# Predictions of a model fitted to DFT for possibly hypothetical materials

At the ML-r²SCAN with HSE06 band edges level, a sulfur antisite on the strontium site in monoclinic Sr2SiS4 (P21, #4) (remark: further charges may be stable) shows a (0/−) defect level above the top of the valence band of 1.6 eV.
At the ML-HSE06 level, an oxygen vacancy in triclinic BaSr2Si3O9 (P-1, #2) (remark: further charges may be stable) shows a (0/−) defect level above the top of the valence band of 6.3 eV.
At the ML-r²SCAN+rVV10 with HSE06 band edges level, a tellurium antisite on the sulfur site in triclinic HfZn4Cd6Te2S10 (P-1, #2) (at the chemical potential limit most favorable to the defect) (remark: further charges may be stable) shows a formation energy ΔEf with the Fermi level at the center of the bandgap of 0.1 eV.
At the ML model of a dielectric-dependent hybrid with spin–orbit coupling level, the β-(Al0.375Ga0.625)2O3/β-Sc1.5In0.25Ga0.25O3 interface grown on β-Al1.25In0.25Ga0.5O3(001) (remark: this method failed a lab check) shows a valence band lineup (β-Al0.75Ga1.25O3 measured from β-Sc1.5In0.25Ga0.25O3) of -0.1 eV.